Approximate values from a learned model

Calculations on FePdP (space group P-62m) with ML-r2SCAN yield a spectral reflectance R(λ) at 450 nm of 47.5 %.
With ML-r2SCAN, we obtain for Mn2CoPt3 (space group P-3m1) a spectral reflectance R(λ) at 450 nm of 58.0 %.
Calculations on tetragonal BaNi2GaBi (space group I-4m2, #119) with ML-r²SCAN+rVV10 yield a spectral reflectance R(λ) at 450 nm of 40.5 %.
Calculations on tetragonal ScTa4Co5 (space group P4/mmm, #123) with ML-r2SCAN yield a spectral reflectance R(λ) at 450 nm of 51.5 %.
With ML-r²SCAN+rVV10, we obtain for rhombohedral La8Bi3SeS4 (space group R-3m, #166) a spectral reflectance R(λ) at 450 nm of 31.5 %.
With ML-r2SCAN, we obtain for orthorhombic V3Rh5 (space group Cmmm, #65) a spectral reflectance R(λ) at 450 nm of 67.9 %.
With ML-r2SCAN, we obtain for tetragonal Ti2ZnRh9 (space group P4/mmm, #123) a spectral reflectance R(λ) at 450 nm of 67.5 %.
With ML-r2SCAN, we obtain for monoclinic Ho6Ta3Pd6Pt8 (space group C2/m, #12) a spectral reflectance R(λ) at 450 nm of 47.3 %.
With ML-r2SCAN, we obtain for tetragonal Ga2Pd4CuP3 (space group P-4m2, #115) a spectral reflectance R(λ) at 450 nm of 48.9 %.
With ML-r2SCAN, we obtain for hexagonal Ba3Ca8Y4Zn4Ni18 (space group P6/mmm, #191) a spectral reflectance R(λ) at 450 nm of 50.1 %.
With ML-r2SCAN, we obtain for La3Rh2In3 (space group P-62m) a spectral reflectance R(λ) at 450 nm of 49.5 %.
With ML-r2SCAN, we obtain for tetragonal Al3InFe3As (space group P4mm, #99) a spectral reflectance R(λ) at 450 nm of 49.1 %.
With ML-r2SCAN, we obtain for Y3GdS4 (space group Cmmm) a spectral reflectance R(λ) at 450 nm of 37.4 %.
With ML-r2SCAN, we obtain for tetragonal Hf2NbInB (space group P4/mmm, #123) a spectral reflectance R(λ) at 450 nm of 53.7 %.
With ML-r2SCAN, we obtain for cubic TiNbMoIr (space group F-43m, #216) a spectral reflectance R(λ) at 450 nm of 64.6 %.
With ML-r2SCAN, we obtain for tetragonal LaIr3B (space group I4mm, #107) a spectral reflectance R(λ) at 450 nm of 52.5 %.